Values estimated by a neural network:

Crystal; Symmetry; Functional; Predicted SOC-corrected band gap [eV]
K2Si6PbSeO14; C2; ML-HSE06; 4.17